Surrogate-model predictions

When C on N's site next to Ca on Ga's site in wurtzite GaN [P63mc] is calculated with surrogate HSE06, the binding energy (positive if they attract) (C_N(0) + Ca_Ga(-1) → C_N–Ca_Ga(-1)) is 0.41 eV.
We ran estimated HSE06 on the nearest-neighbour pair of a single Mn interstitial and O at an interstitial site in 4H-SiC and found that its complex binding energy, Mn_i(+1) + O_i(0) → Mn_i–O_i(+1) is 1.69 eV.
We ran surrogate HSE06 on Li incorporated on the Hf sublattice adjacent to a vanadium interstitial defect in ferroelectric orthorhombic HfO2 and found that its E_bind for (Li_Hf-vanadium_i)^{-4} from Li_Hf^{-3} + vanadium_i^{-1} (positive = bound) is 0.19 eV.
When a nearest-neighbor pair of substitutional Zr on the Si sublattice and Te on the O site in α-quartz SiO2 is calculated with ML-HSE06, the energy lowering upon pairing, Te_O(-1) + Zr_Si(-1) → Te_O–Zr_Si(-2) is 1.14 eV.